Machine-learning estimates, not calculations

* monoclinic HfO2 (P21/c), Ca on Hf's site next to interstitial C: surrogate HSE06 hybrid DFT (remark: shallow levels aren't counted) transition level above valence band (+2/-1) 3.37 eV
* monoclinic gallium(III) oxide, substitutional C impurity at the O site neighboring a substitutional Se impurity at the O site (C_O–Se_O): ML-predicted HSE06 hybrid DFT (remark: shallow levels aren't counted) transition level above valence band (+6/+4) 0.94 eV
* α-quartz silica, substitutional Sr impurity at the Si site neighboring a substitutional Y impurity at the Si site (Sr_Si–Y_Si): ML-predicted HSE06 hybrid DFT (remark: shallow levels aren't counted) transition level above valence band (-2/-3) 4.68 eV
* zinc-blende cadmium telluride, substitutional Hf impurity at the Cd site neighboring a Te vacancy (Hf_Cd–V_Te): estimated HSE06 hybrid DFT binding energy (positive if they attract) (Hf_Cd(+2) + v_Te(+2) → Hf_Cd–v_Te(+4)) -1.32 eV
* α-Al2O3 (R-3c), I on O's site next to a vacancy of Al: ML-estimated HSE06 hybrid DFT binding energy (positive if they attract) (Fermi level at the valence band's top) 4.63 eV
* cubic aluminum arsenide (AlAs) (No. 216), interstitial vanadium diffusion, zinc-blende, neutral: ML-predicted HSE06 hybrid DFT migration barrier 1.62 eV
* zinc-blende Si0.5Ge0.5, substitutional O impurity at the Si site neighboring a substitutional P impurity at the Ge site (O_Si–P_Ge), chemically ordered alloy: ML-estimated HSE06 hybrid DFT (remark: shallow levels aren't counted) transition level above valence band (0/-1) 0.71 eV
* wurtzite aluminum nitride, substitutional Fe impurity at the Al site neighboring a substitutional Ti impurity at the Al site (Fe_Al–Ti_Al): estimated HSE06 hybrid DFT (remark: shallow levels aren't counted) transition level above valence band (-1/-2) 5.47 eV
* 4H-SiC (P63mc), S on Si's site next to Sc on C's site: surrogate HSE06 hybrid DFT (remark: shallow levels aren't counted) transition level below conduction band (+3/+2) 2.99 eV
* MgO (Fm-3m), La on Mg's site next to interstitial Fe: ML-predicted HSE06 hybrid DFT (remark: shallow levels aren't counted) transition level above valence band (+3/+2) 2.24 eV
* bixbyite In2O3 (Ia-3), C on O's site next to Se on O's site: ML-HSE06 hybrid DFT binding energy (positive if they attract) (C_O(+6) + Se_O(+2) → C_O–Se_O(+8)) -2.22 eV
* hexagonal tungsten diselenide (WSe2) (No. 194), interstitial Au (Au_i) diffusion, bulk 2H, -1 charge state: ML-predicted HSE06 hybrid DFT migration barrier 1.25 eV